Estimates for ideal, clean interfaces

rhombohedral Sr2NI(0001)/cubic GaAs(111)A interface / ML-estimated r2SCAN+rVV10 / ideal work of separation (W_sep) 0.54 J/m²
hexagonal Ho(10-11)/monoclinic NbAs2(20-1) interface / ML-estimated r2SCAN+rVV10 / ideal work of separation (W_sep) 3.29 J/m²
cubic TmIn3(110)/cubic ScPt3(110) interface / ML-estimated r2SCAN+rVV10 / ideal work of separation (W_sep) 3.7 J/m²
cubic Nb3Ge(100)/hexagonal WC(11-20) interface / ML-estimated r2SCAN+rVV10 / ideal work of separation (W_sep) 5.44 J/m²